Compound	Symmetry	Case	Functional	Remark	Result
orthorhombic hafnium zirconium titanium nitride (HfZrTi4N6)	P212121	-	ML-GGA-PBEsol	-	bulk modulus B 283 GPa
tetragonal iron ruthenium antimonide (FeRuSb)	P4/nmm	(111) face	ML-r²SCAN	-	surface energy per unit area 1.14 J/m2
In0.5625Ga0.4375As0.9375P0.0625/GaAsSb (Sb fraction 0.5625) heterojunction, coherently strained to (001)-oriented InP	-	-	ML-HSE06 + SOC	this method failed a lab check	hole barrier from the first layer into the second layer -0.45 eV
Pnma SrHfO3(001) on Fm-3m CaO(100)	-	-	ML-r2SCAN+rVV10 with HSE06 band edges	-	hole barrier from the film into the substrate -0.78 eV
orthorhombic lutetium plutonium oxide (Lu2Pu2O7)	Pnnm	at a temperature of 300 K	ML-r²SCAN	-	κL (isotopically pure) 4.0 W/m·K
inverse spinel magnesium gallate	P4122	Li_Mg	ML-HSE	further charges may be stable	acceptor ionization energy (0/-1) 0.98 eV
amorphous Se25Ga9S66	-	-	an ML model of a learned potential	-	density 2.78 g cm⁻³
RbCaYBr6	P-31c	(2-1-13) surface	ML-r2SCAN+rVV10	-	ionization potential 7.12 eV
cubic molybdenum (Mo)	Im-3m	dilute limit of Ga doping	ML-r²SCAN	-	heat of solution ΔH_sol from the pure element -0.22 eV
Se3S2	Cc	-	ML-r2SCAN+rVV10	without LO-TO splitting	highest optical phonon frequency at Γ 413 cm^-1
melt-quenched amorphous In42.9O42.9N14.3	-	-	ML-r2SCAN with HSE06's shift	a learned potential made the glass; this method failed a lab check	predicted Tauc bandgap Eg 1.68 eV
Mo (110) on top of Sb2Te2Se (0001)	-	-	ML-r2SCAN+rVV10	this method failed a lab check	work per unit area to separate the interface into two free surfaces 1.78 J/m2
In0.6875Ga0.3125As0.875P0.125/Hg0.1875Zn0.0625Cd0.3125Mg0.4375S0.75Se0.25 on InP(001)	-	-	ML-HSE06 + SOC	this method failed a lab check	hole barrier from the first layer into the second layer 1.29 eV
Au(001) on Y2O3(110) (bixbyite structure)	-	-	ML-r2SCAN+rVV10 with HSE06 band edges	-	electron barrier height 3.16 eV
cubic potassium actinium fluoride (KAc3F10)	Fm-3m	-	ML-r2SCAN0	without LO-TO splitting	highest optical phonon frequency at Γ 432 cm^-1
tetragonal manganese silicon nitride (MnSiN2)	I-42d	(110) face, from the bulk band edges	ML-HSE	-	ionization potential 5.94 eV
tetragonal copper magnesium oxide (Cu2MgO4)	I41/amd	-	ML-r²SCAN	without LO-TO splitting	highest optical phonon frequency at Γ 687 cm^-1
tetragonal intermetallic Y3MnZn2	P4/mmm	-	ML-r²SCAN	-	shear modulus G 35.5 GPa
BaLaAgW2O8	P2	-	ML-r²SCAN	-	effective mass of electrons 2.37 m₀
triclinic intermetallic Ti4Ir3	P-1	-	ML-r²SCAN	-	bulk modulus B 206 GPa
melt-quenched amorphous niobium lanthanum oxide (Nb0.68La0.32O2.18)	-	-	ML-r2SCAN+rVV10	a learned potential made the glass	modulus of elasticity 73 GPa
Sn3P2Te6	R-3m	-	ML-r2SCAN+rVV10	-	formation energy -0.06 eV atom⁻¹
P63/mmc LiNbO2(0001) on P-3m1 BaMg2As2(0001)	-	-	ML-r2SCAN+rVV10 with HSE06 band edges	-	hole barrier from the film into the substrate 0.32 eV
tetragonal intermetallic Al3HfRh4	P4/mmm	(112) face	ML-r²SCAN	-	electron work function 4.63 eV
monoclinic C14H16P2O4	Pc	-	ML-r2SCAN+rVV10	-	effective mass of electrons 4.7 m₀
monoclinic strontium titanium oxide (Sr2Ti6O13)	C2/m	-	ML-r2SCAN+U and HSE06	-	ion-clamped dielectric constant 5.65
monoclinic B3Br2CuLiS3	P2	-	ML-r2SCAN+rVV10	-	formation energy -0.66 eV atom⁻¹
Ta2Se/Ga2AsP (001) interface	-	-	ML-r²SCAN	-	interface energy 0.30 J/m2
tetragonal iron aluminum silicide (FeAlSi)	P4mm	-	ML-r2SCAN, quasi-harmonic to first order	-	direction-averaged linear expansion coefficient αL(300 K) computed with the r2SCAN functional 9.6 ×10⁻⁶ K⁻¹
KBr (110)/InAs (110) junction, lattice match 3	-	-	ML-r2SCAN+rVV10 with HSE06 band edges	-	hole barrier from the film into the substrate -2.83 eV
orthorhombic magnesium tungsten oxide (MgW6O12)	C2221	-	ML-r²SCAN	-	effective mass of holes 5.4 m₀
monoclinic C12H11IN2S	Cc	-	ML-r2SCAN+rVV10	-	formation energy 0.01 eV atom⁻¹